Learned estimates of DFT results (not calculations).

ML-r2SCAN with hybrid band edges predicts that the Er₀.₇B₀.₃O₁.₅/Si heterojunction (remark: a learned potential made the glass; this method failed a lab check; 4f levels left out) has a conduction band discontinuity (Er₀.₇B₀.₃O₁.₅ relative to Si) of 2.05 eV.
ML-r2SCAN meta-GGA gives Ca₇SrPt₂₄O₄₈ (C2/m, no. 12) a shear modulus of 64 GPa.
ML-r2SCAN+rVV10 predicts that W(110) on TaSi2(11−21) (C40 structure) (remark: this method failed a lab check) has a reversible work per unit area to separate the interface into two free surfaces of 4.78 J m⁻².
ML-r2SCAN meta-GGA predicts that the (201̄) Ba₃YMo₂O₉ surface (C2/m, no. 12) (from the bulk band edges) has an ionization potential of 2.53 eV.
ML-r2SCAN with HSE06 band edges gives TaPd₃ deposited on GaN (0001) (remark: this method failed a lab check) a barrier height ΦBn of 0.94 eV.
ML-r2SCAN meta-GGA gives Ho5Nb15Ga3Fe9 (Amm2) a shear modulus of 54 GPa.
ML-r2SCAN+rVV10 predicts that a-Zn₃₄.₃Si₅.₂W₃.₉O₅₆.₅ (remark: a learned potential made the glass) has a modulus of elasticity in tension of 82 GPa.
ML-r2SCAN meta-GGA gives the (010) surface of Li2AgAsO4 (Pmn21) an ionization potential of 5.85 eV.
ML-r2SCAN+rVV10 predicts that Hg₄Mg₄PoS₇ (F4̄3m, no. 216) has a shear modulus of 15.2 GPa.
ML-r2SCAN with HSE06's shift gives a-Hf₂₉.₁Ca₆.₄O₆₄.₅ (remark: a learned potential made the glass; this method failed a lab check) an estimated optical band gap Eg from the Tauc plot of 5.56 eV.
ML-r2SCAN meta-GGA predicts that the (100) olivine Lu₂ZnS₄ surface has a surface energy γ of 0.70 J m⁻².
ML-r2SCAN+rVV10 predicts that KIn₃Se₄ (I422, no. 97) (remark: without LO-TO splitting) has a top zone-centre optical mode of 237 cm-1.
ML-r2SCAN meta-GGA predicts that Ti₃Sb deposited on Ge (001) has a γ_int of 0.10 J m⁻².
ML-r2SCAN+rVV10 with HSE06 band edges gives Rh (111) on rhombohedral perovskite-type LaAlO₃ (112̄0) a barrier height ΦBn of 2.03 eV.
ML-r2SCAN+rVV10 gives the (221) Y₂Co₃SrCd₂ surface (Cmmm, no. 65) a workfunction of 3.36 eV.
ML-DFT (PBEsol) predicts that Y₄Sc₃Zn₂Pd₂₇ (Pmmm, no. 47) has a shear modulus of 55 GPa.